Estimated by a model fitted to DFT

With ML-r²SCAN+rVV10, we obtain for TaAs(103) with an Au(110) overlayer a work of interfacial separation of 1.8 J/m2.